Q: What does ML-r2SCAN+rVV10 give for Rb2ZnS2 (space group No. 72)?
A: The Poisson's coefficient ν is 0.33.